| Crystal | Method | Remark | Result |
|---|---|---|---|
| Mg0.0625Cd0.9375S/InP heterostructure, coherently strained to (110)-oriented GaAs | ML-HSE06+SOC | this method failed a lab check | band offset CBM(InP) − CBM(Cd0.9375Mg0.0625S) 0.3 eV |
| Zn0.625Cd0.375Se0.4375Te0.5625/ZnTe heterostructure, coherently strained to (001)-oriented InP | ML-HSE06+SOC | this method failed a lab check | band offset CBM(ZnTe) − CBM(Zn0.625Cd0.375Se0.4375Te0.5625) 0.8 eV |
| Ge0.28125Si0.71875/Si0.875Ge0.03125Sn0.09375 heterostructure, coherently strained to (001)-oriented Si0.75Ge0.25 | ML-HSE06+SOC | this method failed a lab check | band offset CBM(Si0.875Ge0.03125Sn0.09375) − CBM(Si0.71875Ge0.28125) -0.1 eV |
| GaAs/Mg0.625Hg0.375S heterostructure, coherently strained to (110)-oriented Ge | ML-HSE06+SOC | this method failed a lab check | band offset CBM(Hg0.375Mg0.625S) − CBM(GaAs) -0.4 eV |
| In0.25Al0.625Ga0.125N/Ga0.4375Al0.5625N heterostructure, coherently strained to (0001)-oriented Al0.1875Ga0.8125N | ML-HSE06+SOC | this method failed a lab check | band offset CBM(Al0.5625Ga0.4375N) − CBM(In0.25Al0.625Ga0.125N) 0.7 eV |
| Al0.125In0.875As/In0.6875Al0.3125As0.25P0.75 heterostructure, coherently strained to (001)-oriented InP | ML-HSE06+SOC | this method failed a lab check | band offset CBM(In0.6875Al0.3125As0.25P0.75) − CBM(In0.875Al0.125As) 0.6 eV |
| Ge/Al0.375In0.625P heterostructure, coherently strained to (001)-oriented InP | ML-HSE06+SOC | this method failed a lab check | band offset CBM(In0.625Al0.375P) − CBM(Ge) 0.6 eV |
| Ga0.1875In0.8125As/Al0.6875In0.3125As heterostructure, coherently strained to (001)-oriented AlAs0.5P0.5 | ML-HSE06+SOC | this method failed a lab check | band offset CBM(In0.3125Al0.6875As) − CBM(In0.8125Ga0.1875As) 0.6 eV |
| Al0.6875Ga0.3125As/Al0.5625Ga0.4375As on GaAs(001) | ML-HSE06+SOC | this method failed a lab check | band offset CBM(Al0.5625Ga0.4375As) − CBM(Al0.6875Ga0.3125As) 0.1 eV |
| Sn0.03125Ge0.96875/Ge0.1875Si0.8125 heterostructure, coherently strained to (001)-oriented Si0.25Ge0.75 | ML-HSE06+SOC | this method failed a lab check | band offset CBM(Si0.8125Ge0.1875) − CBM(Ge0.96875Sn0.03125) -0.6 eV |
| GaSb0.625P0.375/CdTe0.3125S0.6875 heterostructure, coherently strained to (001)-oriented ZnSe | ML-HSE06+SOC | this method failed a lab check | band offset CBM(CdS0.6875Te0.3125) − CBM(GaP0.375Sb0.625) -0.7 eV |
| Al0.9375In0.0625P/In0.3125Al0.6875As0.0625P0.9375 heterostructure, coherently strained to (001)-oriented AlP0.875Sb0.125 | ML-HSE06+SOC | this method failed a lab check | band offset CBM(In0.3125Al0.6875As0.0625P0.9375) − CBM(In0.0625Al0.9375P) 0.2 eV |
| In0.625Al0.375As0.6875P0.3125/In0.125Al0.6875Ga0.1875As0.4375Sb0.5625 heterostructure, coherently strained to (001)-oriented In0.5625Ga0.4375As0.8125Sb0.1875 | ML-HSE06+SOC | this method failed a lab check | band offset CBM(In0.125Al0.6875Ga0.1875As0.4375Sb0.5625) − CBM(In0.625Al0.375As0.6875P0.3125) 0.6 eV |
| Ge0.75Si0.25/ZnTe0.5S0.5 heterostructure, coherently strained to (001)-oriented ZnS0.8125Te0.1875 | ML-HSE06+SOC | this method failed a lab check | band offset CBM(ZnS0.5Te0.5) − CBM(Si0.25Ge0.75) 0.3 eV |
| Ga0.625In0.375As/AlSb heterostructure, coherently strained to (001)-oriented ZnSe | ML-HSE06+SOC | this method failed a lab check | band offset CBM(AlSb) − CBM(In0.375Ga0.625As) 0.4 eV |
| In0.75Ga0.25As0.875P0.125/InP0.9375As0.0625 heterostructure, coherently strained to (001)-oriented GaP | ML-HSE06+SOC | this method failed a lab check | band offset CBM(InAs0.0625P0.9375) − CBM(In0.75Ga0.25As0.875P0.125) 0.2 eV |
| In0.1875Al0.625Ga0.1875N/Ga0.8125Al0.1875N heterostructure, coherently strained to (0001)-oriented GaN | ML-HSE06+SOC | this method failed a lab check | band offset CBM(Al0.1875Ga0.8125N) − CBM(In0.1875Al0.625Ga0.1875N) 0.1 eV |
| CdSe/In0.25Al0.75Sb on CdS0.375Te0.625(110) | ML-HSE06+SOC | this method failed a lab check | band offset CBM(In0.25Al0.75Sb) − CBM(CdSe) 1.3 eV |
| GaAs/Ga0.25In0.75P heterostructure, coherently strained to (110)-oriented GaAs | ML-HSE06+SOC | this method failed a lab check | band offset CBM(In0.75Ga0.25P) − CBM(GaAs) 0.0 eV |
| Ga0.8125Al0.1875As/Zn0.125Mg0.875S0.875Se0.125 heterostructure, coherently strained to (110)-oriented GaP0.875Sb0.125 | ML-HSE06+SOC | this method failed a lab check | band offset CBM(Zn0.125Mg0.875S0.875Se0.125) − CBM(Al0.1875Ga0.8125As) 0.1 eV |
| Al0.6875In0.3125Sb/AlAs heterostructure, coherently strained to (001)-oriented In0.5Al0.5As | ML-HSE06+SOC | this method failed a lab check | band offset CBM(AlAs) − CBM(In0.3125Al0.6875Sb) -0.2 eV |
| Si0.8125Ge0.15625Sn0.03125/Si heterostructure, coherently strained to (001)-oriented Si0.25Ge0.75 | ML-HSE06+SOC | this method failed a lab check | band offset CBM(Si) − CBM(Si0.8125Ge0.15625Sn0.03125) -0.2 eV |
| In0.375Al0.4375Ga0.1875As/Ge0.96875Si0.03125 heterostructure, coherently strained to (001)-oriented InP | ML-HSE06+SOC | this method failed a lab check | band offset CBM(Si0.03125Ge0.96875) − CBM(In0.375Al0.4375Ga0.1875As) -0.3 eV |
| In0.0625Ga0.9375P/Zn0.3125Mg0.6875Se0.4375Te0.5625 on GaSb(001) | ML-HSE06+SOC | this method failed a lab check | band offset CBM(Zn0.3125Mg0.6875Se0.4375Te0.5625) − CBM(In0.0625Ga0.9375P) 1.0 eV |